Estimated by a model fitted to DFT

At the ML-predicted HSE06 level, substitutional Re on the Hf site paired with the Cu-on-Hf substitution at nearest-neighbour distance in monoclinic HfO2 (space group P21/c) shows a binding energy (positive if they attract) (Cu_Hf(-1) + Re_Hf(+3) → Cu_Hf–Re_Hf(+2)) of 1.03 eV.

At the ML-predicted HSE06 level, one Te atom in place of a host O atom next to one Sc atom in place of a host Al atom in alpha-Al2O3 (space group R-3c) shows a defect-pair binding energy for Sc_Al(0) + Te_O(+4) → Sc_Al–Te_O(+4) of 1.01 eV.